Estimated by a model fitted to DFT

| Formula | Space group | Case | Method | Remark | Result |
|---|---|---|---|---|---|
| BeO | - | Ta_i^+2, wurtzite | estimated r2SCAN | - | energy barrier for diffusion (excluding formation) 1.74 eV |
| β-Ga2O3 | C2/m | Cr_i interstitial next to a K atom at an interstitial site | ML-estimated HSE06 | shallow levels aren't counted | E_C − ε(+4/+3) 3.14 eV |